{"formula": "BiSnMoO6", "sg": "P42nm, No. 102", "xc": "ML-HSE06, of the electrons alone, at long wavelengths", "refractive index": 2.45}